RT ML-estimated elastic constant c44 of K6VCr6BiO25: 10 gigapascals

Table 1. Selected properties of TiGe. ML-estimated elastic constant C44: 83 gigapascals